compound, symmetry, case, theory, ionization potential [eV]
Ca2NbN3, C2/c, "(110) surface, from the bulk band edges", ML-HSE06, 2.94